{"formula": "AlZn2AgTe4", "sg": "#121", "xc": "ML-r²SCAN", "maximum longitudinal piezoelectric coefficient e33* [C/m2]": 0.03}